Neural-network predictions:

- rhombohedral Zn$_4$Si$_2$B$_2$S$_7$ (space group R3m): ML-DFT-HSE06 predicted E$_{gap}$ 1.99 eV